| Compound | Space group | Theory | Reflectance (650 nm) [%] |
|---|---|---|---|
| La₄SbPS₂ | P2/m | ML-r²SCAN+rVV10 | 20.1 |